Surrogate-model predictions

Formula & Theory & Remark & Result \\
\hline
Ir(001) on Mo-ended Mo3Si(001) (A15 structure) & ML-estimated r2SCAN+rVV10 & this method has passed no lab check, and failed one on pairs that react & interfacial cleavage energy 5.46 J m⁻² \\
Pt2B(0001) (P63/mmc) with a LaNi2(110) (Fd-3m) overlayer & ML-estimated r2SCAN+rVV10 & - & work of separation (WoS) 3.82 J m⁻² \\
Mo(100) (Im-3m) with an Os(10-10) (P63/mmc) overlayer & ML-estimated r2SCAN+rVV10 & - & work of separation (WoS) 5.91 J m⁻² \\
BaSb2O6(11-20) (P-31m) with a CoGe(001) (C2/m) overlayer & ML-estimated r2SCAN+rVV10 & this method failed a lab check: work of separation & work of separation (WoS) 1.73 J m⁻² \\
GaAs(100) (F-43m) with an AgCuS(010) (Cmcm) overlayer & ML-estimated r2SCAN+rVV10 & - & work of separation (WoS) 1.29 J m⁻² \\
HfSi2(021) (Cmcm) with a Ni3Sn4(001) (C2/m) overlayer & ML-estimated r2SCAN+rVV10 & - & work of separation (WoS) 2.03 J m⁻² \\
P6/mmm LaZn5(11-21) on P-62m Pt2Ge(10-11) & ML-estimated r2SCAN+rVV10 & - & work of separation (WoS) 3.4 J m⁻² \\
Cu2SiS3(010) (Cc) with a MnTiO3(10-14) (R-3) overlayer & ML-estimated r2SCAN+rVV10 & - & work of separation (WoS) 1.09 J m⁻² \\
Ti3Ge(101) (I-4) with a MoO2(101) (P42/mnm) overlayer & ML-estimated r2SCAN+rVV10 & - & work of separation (WoS) 4.01 J m⁻² \\
Ba2TiO4(001) (P21/c) with a CuAl2(101) (I4/mcm) overlayer & ML-estimated r2SCAN+rVV10 & this method failed a lab check: work of separation & work of separation (WoS) 1 J m⁻² \\
CuScO2(10-10) (P63/mmc) with a ZnO(0001)A (P63mc) overlayer & ML-estimated r2SCAN+rVV10 & - & work of separation (WoS) 1.69 J m⁻² \\
Ti2N(111) (P42/mnm) with a Ru(10-10) (P63/mmc) overlayer & ML-estimated r2SCAN+rVV10 & - & work of separation (WoS) 5.49 J m⁻² \\
ZnS(111)B (F-43m) with a Nd2O3(0001) (P-3m1) overlayer & ML-estimated r2SCAN+rVV10 & - & work of separation (WoS) 0.73 J m⁻² \\
P63/mcm Hf5Si3(10-11) on P63/mmc Co(10-11) & ML-estimated r2SCAN+rVV10 & - & work of separation (WoS) 4.02 J m⁻² \\
Pm-3m HoMg(110) on Pm-3m HfRu(111) & ML-estimated r2SCAN+rVV10 & - & work of separation (WoS) 3.46 J m⁻² \\
Ca-terminated orthorhombic perovskite-structured CaZrO3(010) covered by Pb(111) & ML-estimated r2SCAN+rVV10 & this method failed a lab check: a work of adhesion's change between two substrates & interfacial cleavage energy 0.56 J m⁻² \\
Si3N4(0001) (α-silicon nitride type) covered by Rh(001) & ML-estimated r2SCAN+rVV10 & this method failed its lab check & interfacial cleavage energy 2.57 J m⁻² \\
R3m Sb2TeSe2(0001) on P-6m2 InSe(0001) & ML-estimated r2SCAN+rVV10 & - & work of separation (WoS) 0.28 J m⁻² \\
YSe(100) (Fm-3m) with a VB2(10-12) (P6/mmm) overlayer & ML-estimated r2SCAN+rVV10 & - & work of separation (WoS) 2.3 J m⁻² \\
W(110) (Pm-3n) with a MgPd(110) (Pm-3m) overlayer & ML-estimated r2SCAN+rVV10 & - & work of separation (WoS) 3.44 J m⁻² \\
P-6m2 NbN(10-11) on C2/m TiO(20-1) & ML-estimated r2SCAN+rVV10 & - & work of separation (WoS) 2.75 J m⁻² \\
TiNiSn(110) (F-43m) with a NdTe(100) (Fm-3m) overlayer & ML-estimated r2SCAN+rVV10 & this method failed a lab check: work of separation & work of separation (WoS) 1.69 J m⁻² \\
Im-3m W(110) on C2/m CuAl(11-2) & ML-estimated r2SCAN+rVV10 & - & work of separation (WoS) 4.25 J m⁻² \\
WSi-terminated W5Si3-structured W5Si3(110) covered by Ru(0001) & ML-estimated r2SCAN+rVV10 & this method has passed no lab check, and failed one on pairs that react & interfacial cleavage energy 5.16 J m⁻² \\